{"compound": "YPd2", "space_group": "Pnma", "system": "Y and Pd on each other's sites, charge: 0", "method": "ML-r²SCAN", "antisite pair formation energy (nearby sites) [eV]": 2.44}
{"compound": "Sb3Ir", "space_group": "Pm-3m", "system": "Ir and Sb on each other's sites, charge: 0", "method": "ML-r²SCAN", "antisite pair formation energy (nearby sites) [eV]": 3.62}
{"compound": "monoclinic sodium metavanadate (NaVO₃)", "space_group": "P2₁/m, no. 11", "system": "paired Na-on-V and V-on-Na antisites, charge: 0", "method": "ML-r2SCAN+U", "antisite pair formation energy (nearby sites) [eV]": 3.10}
{"compound": "cubic LaRuSn₃", "space_group": "Pm-3n, no. 223", "system": "paired La-on-Sn and Sn-on-La antisites, charge: 0", "method": "ML-r²SCAN", "antisite pair formation energy (nearby sites) [eV]": 1.23}
{"compound": "trigonal Sr₃Mg₉Zn₇In₃", "space_group": "P312, no. 149", "system": "paired Mg-on-Sr and Sr-on-Mg antisites, charge: 0", "method": "ML-r²SCAN", "antisite pair formation energy (nearby sites) [eV]": 0.96}
{"compound": "cubic Sr₃Ru₄Si₄", "space_group": "I-43m, no. 217", "system": "paired Ru-on-Si and Si-on-Ru antisites, charge: 0", "method": "ML-r²SCAN", "antisite pair formation energy (nearby sites) [eV]": 2.68}
{"compound": "monoclinic Sn₂SO₅", "space_group": "P2₁/c, no. 14", "system": "paired Sn-on-S and S-on-Sn antisites, charge: 0", "method": "ML-r2SCAN+rVV10", "antisite pair formation energy (nearby sites) [eV]": 3.00}
{"compound": "hexagonal RbGe₃NbO₉", "space_group": "P-6c2, no. 188", "system": "paired Ge-on-Nb and Nb-on-Ge antisites, charge: 0", "method": "ML-r²SCAN", "antisite pair formation energy (nearby sites) [eV]": 1.16}
{"compound": "cubic Sc₇NbN₈", "space_group": "Fm-3m, no. 225", "system": "paired Nb-on-Sc and Sc-on-Nb antisites, charge: 0", "method": "ML-r²SCAN", "antisite pair formation energy (nearby sites) [eV]": 0.02}
{"compound": "hexagonal Sr₅Pt₉P₇", "space_group": "P-6, no. 174", "system": "paired Pt-on-Sr and Sr-on-Pt antisites, charge: 0", "method": "ML-r²SCAN", "antisite pair formation energy (nearby sites) [eV]": 3.45}
{"compound": "CaSnAs2", "space_group": "I-42d", "system": "Sn and Ca on each other's sites, charge: 0", "method": "ML-r2SCAN+rVV10", "antisite pair formation energy (nearby sites) [eV]": 1.15}
{"compound": "rhombohedral Y₅Bi₂", "space_group": "R-3m, no. 166", "system": "paired Bi-on-Y and Y-on-Bi antisites, charge: 0", "method": "ML-r²SCAN", "antisite pair formation energy (nearby sites) [eV]": 2.64}
{"compound": "monoclinic iron(II) molybdate (FeMoO₄)", "space_group": "C2/m, no. 12", "system": "paired Fe-on-Mo and Mo-on-Fe antisites, charge: 0", "method": "ML-r2SCAN+U", "antisite pair formation energy (nearby sites) [eV]": 2.38}
{"compound": "triclinic Ag₂Te₂Cl₃O₂F₃", "space_group": "P-1, no. 2", "system": "paired Ag-on-O and O-on-Ag antisites, charge: 0", "method": "ML-r²SCAN", "antisite pair formation energy (nearby sites) [eV]": 2.18}
{"compound": "InGaAs2", "space_group": "P21", "system": "Ga and In on each other's sites, charge: 0", "method": "ML-r²SCAN", "antisite pair formation energy (nearby sites) [eV]": -0.03}
{"compound": "trigonal Ni₂Pt₇", "space_group": "P-31m, no. 162", "system": "paired Ni-on-Pt and Pt-on-Ni antisites, charge: 0", "method": "ML-r²SCAN", "antisite pair formation energy (nearby sites) [eV]": 0.14}
{"compound": "cubic Ti₃YN", "space_group": "Pm-3m, no. 221", "system": "paired Y-on-Ti and Ti-on-Y antisites, charge: 0", "method": "ML-r²SCAN", "antisite pair formation energy (nearby sites) [eV]": 1.59}
{"compound": "ZrGeO4", "space_group": "I41/amd", "system": "Ge and Zr on each other's sites, charge: 0", "method": "ML-r²SCAN", "antisite pair formation energy (nearby sites) [eV]": 4.31}
{"compound": "tetragonal InBAs₂", "space_group": "I-42d, no. 122", "system": "paired B-on-In and In-on-B antisites, charge: 0", "method": "ML-r²SCAN", "antisite pair formation energy (nearby sites) [eV]": 2.26}
{"compound": "hexagonal Pd₅CuSb₃", "space_group": "P6₃/mcm, no. 193", "system": "paired Cu-on-Sb and Sb-on-Cu antisites, charge: 0", "method": "ML-r²SCAN", "antisite pair formation energy (nearby sites) [eV]": 1.05}
{"compound": "orthorhombic HfFe₂B₄", "space_group": "Immm, no. 71", "system": "paired Fe-on-Hf and Hf-on-Fe antisites, charge: 0", "method": "ML-r²SCAN", "antisite pair formation energy (nearby sites) [eV]": 2.77}
{"compound": "orthorhombic TaVMn", "space_group": "Cmcm, no. 63", "system": "paired Ta-on-V and V-on-Ta antisites, charge: 0", "method": "ML-r²SCAN", "antisite pair formation energy (nearby sites) [eV]": 0.33}
{"compound": "ScHf2Al6", "space_group": "P6/mmm", "system": "Sc and Hf on each other's sites, charge: 0", "method": "ML-r²SCAN", "antisite pair formation energy (nearby sites) [eV]": 0.25}
{"compound": "monoclinic La₄Al₁₁Co₄Sn₃₃", "space_group": "C2/m, no. 12", "system": "paired La-on-Co and Co-on-La antisites, charge: 0", "method": "ML-r²SCAN", "antisite pair formation energy (nearby sites) [eV]": 3.12}
{"compound": "monoclinic V₆NiGe₁₁", "space_group": "P2, no. 3", "system": "paired Ni-on-Ge and Ge-on-Ni antisites, charge: 0", "method": "ML-r²SCAN", "antisite pair formation energy (nearby sites) [eV]": 1.34}
{"compound": "monoclinic Cr₂VTe₄", "space_group": "C2/m, no. 12", "system": "paired Cr-on-V and V-on-Cr antisites, charge: 0", "method": "ML-r²SCAN", "antisite pair formation energy (nearby sites) [eV]": 0.34}
{"compound": "hexagonal ThCuIn", "space_group": "P6₃/mmc, no. 194", "system": "paired Cu-on-In and In-on-Cu antisites, charge: 0", "method": "ML-r²SCAN", "antisite pair formation energy (nearby sites) [eV]": 0.67}
{"compound": "monoclinic Ga₃ZrO₆", "space_group": "C2/m, no. 12", "system": "paired Zr-on-Ga and Ga-on-Zr antisites, charge: 0", "method": "ML-r²SCAN", "antisite pair formation energy (nearby sites) [eV]": 0.79}
{"compound": "WNi3P4", "space_group": "P-1", "system": "Ni and W on each other's sites, charge: 0", "method": "ML-r²SCAN", "antisite pair formation energy (nearby sites) [eV]": 1.96}
{"compound": "orthorhombic SrMg₄Pd", "space_group": "Pmma, no. 51", "system": "paired Pd-on-Sr and Sr-on-Pd antisites, charge: 0", "method": "ML-r²SCAN", "antisite pair formation energy (nearby sites) [eV]": 2.47}
{"compound": "monoclinic AlTi₂Te₄", "space_group": "C2/m, no. 12", "system": "paired Al-on-Ti and Ti-on-Al antisites, charge: 0", "method": "ML-r²SCAN", "antisite pair formation energy (nearby sites) [eV]": 1.14}
{"compound": "tetragonal SnGeN₂", "space_group": "I-42d, no. 122", "system": "paired Sn-on-Ge and Ge-on-Sn antisites, charge: 0", "method": "ML-r²SCAN", "antisite pair formation energy (nearby sites) [eV]": 1.76}